# ML estimates (not first-principles results)

Compound, Symmetry, Functional, Interband ε2 at 0.75 eV
Ge4NbTi, "Immm, No. 71", ML-DFT (r2SCAN), 32
Cu2InMgSn, "R3m, No. 160", ML-DFT (r2SCAN), 28
Ir5LaP4, "P4/mmm, No. 123", ML-DFT (r2SCAN), 23
CuGeSnZn, "Pmmm, No. 47", ML-DFT (r2SCAN), 61
Hf6Sc3Cu8Ni4, Pm, ML-DFT (r2SCAN), 52
Ga4MnNiSc2, "Amm2, No. 38", ML-DFT (r2SCAN), 36
Ba3InAlSn2, Imm2, ML-DFT (r2SCAN), 7
Ag2F8V, "C2/m, No. 12", ML-DFT (r2SCAN), 1.6
B4Mn2Y, "P-3m1, No. 164", ML-DFT (r2SCAN), 32
CaCu5Ga7, "Imm2, No. 44", ML-DFT (r2SCAN), 68
Ba2PdGa, P21/m, ML-DFT (r2SCAN), 31
Ni2P4Sr, "Fddd, No. 70", ML-DFT (r2SCAN), 24
Ba6Cu5Ge, Immm, ML-DFT (r2SCAN), 29
Ba9Mg12Ni22W2, "Immm, No. 71", ML-DFT (r2SCAN), 42
C2ErN, "Amm2, No. 38", ML-DFT (r2SCAN), 5
NiPbSe4, "C2/m, No. 12", ML-r2SCAN+rVV10, 25
Hf3RuTa7, "R-3m, No. 166", ML-DFT (r2SCAN), 61
Mg4Pt3Au, R-3m, ML-DFT (r2SCAN), 33
AuFe2GaPd2Rh2, "P4/mmm, No. 123", ML-DFT (r2SCAN), 36
Cr2W3Al, C2/m, ML-DFT (r2SCAN), 45
In3NiPd2Zr3, "P-62m, No. 189", ML-DFT (r2SCAN), 23
La6MgV3, "P6_322, No. 182", ML-DFT (r2SCAN), 67
P2Se3TiY6, "C2/m, No. 12", ML-DFT (r2SCAN), 25
Ba2CuIO6, "I4/m, No. 87", ML-DFT (r2SCAN), 4.3
CoGeLa2, "P2_1/m, No. 11", ML-DFT (r2SCAN), 32
GeNi2PSc, "P4/nmm, No. 129", ML-DFT (r2SCAN), 34
Au6Ca6Ga3In2Mg6, "Pm, No. 6", ML-DFT (r2SCAN), 54
AlBaRu2Zn, "I-4m2, No. 119", ML-DFT (r2SCAN), 32
CuMoPd2, "P4/mmm, No. 123", ML-DFT (r2SCAN), 53
HfPdRhZn, "F-43m, No. 216", ML-DFT (r2SCAN), 35
CoIrNbRhTi, "I-4m2, No. 119", ML-DFT (r2SCAN), 46
Al3IrNiRhZr3, "P-6, No. 174", ML-DFT (r2SCAN), 31